ML-r2SCAN with HSE06 band edges gives As vacancy in Hf3Be3Cd3As6P2 (space group P21/m) (remark: further charges may be stable) a transition level ε(0/1−) measured from the VBM of 0.37 eV.
ML-r2SCAN predicts that triclinic KNaTaO6 (space group P-1) has an ε_∞ of 2.74.
ML-r2SCAN predicts that tetragonal Mg5Al6ZnGa12 (space group P4/mmm) has a bare plasma frequency ω_pl of 8.74 eV.
ML-r2SCAN+rVV10 predicts that orthorhombic Y3GaS6 (space group Cmc21) has a bulk modulus B_0 of 73 GPa.